According to ML-r2SCAN+rVV10 with HSE06 band edges, Li on Mg's site in MgCd2Te3 [Cc] (remark: further charges may be stable) has a transition level above valence band (+1/0) of 0.1 eV.
According to ML-hybrid DFT (HSE06), Br on Se's site in MoW2Se6 [P63/mmc] (remark: further charges may be stable) has a transition level above valence band (+1/0) of 1.0 eV.
At the ML-r2SCAN with HSE06 band edges level, a substitutional Ni impurity at the O site (Ni_O) in Ca2BaO3 [C2/m, #12] (remark: further charges may be stable) shows a transition level above valence band (+1/0) of 2.2 eV.
At the ML-r2SCAN with HSE06 band edges level, a substitutional Al impurity at the Mg site (Al_Mg) in corundum-type Nb2Mg4O9 (remark: further charges may be stable) shows a transition level above valence band (+1/0) of 4.4 eV.
At the ML-r2SCAN with HSE06 band edges level, O vacancy in B4COCl6 [R3m] (remark: further charges may be stable) shows a transition level above valence band (+1/0) of 1.3 eV.
At the ML-hybrid DFT (HSE06) level, Cl on O's site in SnSe2O4 [P21/c] (remark: further charges may be stable) shows a transition level above valence band (+1/0) of 1.9 eV.
According to ML-hybrid DFT (HSE06), a substitutional Li impurity at the Be site (Li_Be) in BeO [P63mc, #186] (remark: further charges may be stable) has a transition level above valence band (+1/0) of 0.4 eV.
At the ML-r2SCAN+rVV10 with HSE06 band edges level, a substitutional Cl impurity at the O site (Cl_O) in V2O5 [Cmcm, #63] (remark: further charges may be stable) shows a transition level above valence band (+1/0) of 2.7 eV.
According to ML-hybrid DFT (HSE06), a substitutional Al impurity at the Zn site (Al_Zn) in stannite-type GaZn2CuS4 (remark: further charges may be stable) has a transition level above valence band (+1/0) of 2.6 eV.
At the ML-hybrid DFT (HSE06) level, a substitutional As impurity at the Si site (As_Si) in MgSi12C12 [P42/n, #86] (remark: further charges may be stable) shows a transition level above valence band (+1/0) of 2.3 eV.
According to ML-r2SCAN+rVV10 with HSE06 band edges, a substitutional F impurity at the O site (F_O) in PdSeO3 [P21/m, #11] (remark: further charges may be stable) has a transition level above valence band (+1/0) of 1.2 eV.
At the ML-r2SCAN with HSE06 band edges level, a substitutional Cl impurity at the O site (Cl_O) in PuPbO4 [Pbcm, #57] (remark: further charges may be stable) shows a transition level above valence band (+1/0) of 1.5 eV.
At the ML-hybrid DFT (HSE06) level, O on Be's site in Be3P4 [C2221] (remark: further charges may be stable) shows a transition level above valence band (+1/0) of 0.4 eV.
At the ML-hybrid DFT (HSE06) level, interstitial vanadium in V2PdK2O7 [C2/c, #15] (remark: further charges may be stable) shows a transition level above valence band (+1/0) of 2.0 eV.
At the ML-hybrid DFT (HSE06) level, V on Ge's site in Cd3GeO5 [P4/nmm] (remark: further charges may be stable) shows a transition level above valence band (+1/0) of 2.1 eV.
At the ML-r2SCAN+rVV10 with HSE06 band edges level, a substitutional Pt impurity at the Ge site (Pt_Ge) in ordered GeSe0.5S0.5 [Pmc21, #26] (remark: further charges may be stable) shows a transition level above valence band (+1/0) of 0.1 eV.
At the ML-r2SCAN with HSE06 band edges level, interstitial C (C_i) in C8H5BrO4 [P-1, #2] (remark: further charges may be stable) shows a transition level above valence band (+1/0) of 1.3 eV.
At the ML-r2SCAN with HSE06 band edges level, interstitial O (O_i) in NbAcO4 [I41/a, #88] (remark: further charges may be stable) shows a transition level above valence band (+1/0) of 1.0 eV.
At the ML-DD-RSH-CAM level, a substitutional S impurity at the O site (S_O) in pyroxene MnCaGe2O6 (remark: further charges may be stable) shows a transition level above valence band (+1/0) of 1.5 eV.
At the ML-hybrid DFT (HSE06) level, Bi on Ce's site in K3CeCuBiSe8 [P2/m] (remark: further charges may be stable) shows a transition level above valence band (+1/0) of 0.4 eV.
According to ML-hybrid DFT (HSE06), the Ga vacancy (V_Ga) in GaMg2AgSe4 [I-42m, #121] (remark: further charges may be stable) has a transition level above valence band (+1/0) of 0.8 eV.
At the ML-r2SCAN with HSE06 band edges level, a substitutional Fe impurity at the Be site (Fe_Be) in BeSiP2 [I-42d, #122] (remark: further charges may be stable) shows a transition level above valence band (+1/0) of 0.6 eV.
According to ML-hybrid DFT (HSE06), a substitutional F impurity at the O site (F_O) in V7MnCa12O32 [P1, #1] (remark: further charges may be stable) has a transition level above valence band (+1/0) of 2.1 eV.
According to ML-r2SCAN with HSE06 band edges, interstitial Pd (Pd_i) in TeO2 [P212121, #19] (remark: further charges may be stable) has a transition level above valence band (+1/0) of 2.1 eV.
At the ML-r2SCAN with HSE06 band edges level, the Al vacancy (V_Al) in ScAl3O6 [R-3, #148] (remark: further charges may be stable) shows a transition level above valence band (+1/0) of 1.2 eV.
At the ML-r2SCAN+rVV10 with HSE06 band edges level, a substitutional F impurity at the S site (F_S) in GaS [P-6m2, #187] (remark: further charges may be stable) shows a transition level above valence band (+1/0) of 1.2 eV.
According to ML-r2SCAN with HSE06 band edges, a substitutional Hf impurity at the Rh site (Hf_Rh) in RhSrF5 [C2/c, #15] (remark: further charges may be stable) has a transition level above valence band (+1/0) of 2.5 eV.
At the ML-r2SCAN with HSE06 band edges level, H vacancy in SrZnPH [P4/nmm] (remark: further charges may be stable) shows a transition level above valence band (+1/0) of 1.2 eV.
At the ML-r2SCAN with HSE06 band edges level, a substitutional Ga impurity at the Ge site (Ga_Ge) in Ag2GeO3 [P212121, #19] (remark: further charges may be stable) shows a transition level above valence band (+1/0) of 0.2 eV.
At the ML-hybrid DFT (HSE06) level, a Se antisite on the S site (Se_S) in AgYSrSe2S [Cmcm, #63] (remark: further charges may be stable) shows a transition level above valence band (+1/0) of 0.0 eV.
According to ML-hybrid DFT (HSE06), a La antisite on the Sc site (La_Sc) in Sc2La2CdO7 [P42/mnm, #136] (remark: further charges may be stable) has a transition level above valence band (+1/0) of 0.5 eV.
According to ML-hybrid DFT (HSE06), interstitial Ni (Ni_i) in Ni3Ta2Se8 [Pbam, #55] (remark: further charges may be stable) has a transition level above valence band (+1/0) of 0.7 eV.